Estimated by a model fitted to DFT

| formula | space group | system | functional | remark | result |
|---|---|---|---|---|---|
| ferroelectric orthorhombic HfO2 | - | defect pair of a lithium dopant on a hafnium site and a silicon dopant on a hafnium site | surrogate HSE06 | - | E_bind (Fermi energy at mid-gap, energy released on pairing) 0.85 eV |
| HfZrO4 | Pc | La on Zr's site next to Te on O's site, an ordered alloy | estimated HSE06 | shallow levels aren't counted | (3+/5+) charge transition level above the VBM 1.04 eV |
| w-AlN | - | defect pair of a carbon dopant on a nitrogen site and an iodine dopant on a nitrogen site | estimated HSE06 | shallow levels aren't counted | (+/2+) charge transition level above the VBM 0.88 eV |
| monoclinic ZrO2 | - | defect pair of a nitrogen dopant on an oxygen site and interstitial beryllium | ML-estimated HSE06 | shallow levels aren't counted | (−/+) charge transition level below the CBM 0.53 eV |
| α-Al2O3 | No. 167 | defect pair of an arsenic dopant on an oxygen site and an iron dopant on an aluminum site | estimated HSE06 | - | E_bind ((As_O–Fe_Al)[−] formed from As_O[−] + Fe_Al[0], energy released on pairing) 1.13 eV |
| beta-Si3N4 | - | defect pair of a magnesium dopant on a silicon site and interstitial carbon | estimated HSE06 | - | E_bind ((Mg_Si–C_i)[2−] formed from Mg_Si[2−] + C_i[0], energy released on pairing) 0.64 eV |
| 4H-SiC | No. 186 | defect pair of a gallium dopant on a carbon site and a tellurium dopant on a carbon site | surrogate HSE06 | - | E_bind (Fermi energy at the conduction band edge, energy released on pairing) 0.21 eV |
| tetragonal rutile SnO2 | - | defect pair of a lithium dopant on a tin site and an antimony dopant on a tin site | ML-estimated HSE06 | - | E_bind ((Li_Sn–Sb_Sn)[0] formed from Li_Sn[−] + Sb_Sn[+], energy released on pairing) 0.77 eV |
| GaN | P63mc | Cr migration by the interstitial mechanism, wurtzite, charge +1 | ML-predicted r²SCAN | - | migration barrier 1.39 eV |
| bulk 2H-WSe2 | No. 194 | interstitial palladium diffusion, q = 0 | surrogate HSE06 | - | migration barrier 1 eV |
| α-SnO | P4/nmm | P on O's site next to a vacancy of Sn | ML-HSE06 | - | E_bind ((P_O–V_Sn)[2−] formed from P_O[−] + V_Sn[2−] + h⁺, energy released on pairing) 0.74 eV |
| diamond-cubic Ge | No. 227 | interstitial nickel diffusion, q = +1 | surrogate HSE06 | - | migration barrier 0.16 eV |